Surrogate-model predictions

crystal & method & remark & work of separation [J/m²] \\
\hline
tetragonal Pd₄Se(100) on top of cubic MgAl₂O₄(110) & ML-estimated r2SCAN+rVV10 & this method failed a lab check: work of separation & 1.34 \\
hexagonal NbSe₂(0001) on top of cubic MgPd(111) & ML-estimated r2SCAN+rVV10 & - & 1.5 \\
orthorhombic YGe(001) on top of cubic Au(110) & ML-estimated r2SCAN+rVV10 & - & 2.83 \\
Ta(110)/lithiophosphate-structured Li₃PO₄(110) interface & ML-estimated r2SCAN+rVV10 & this method failed a lab check: a work of adhesion's change between two substrates & 0.84 \\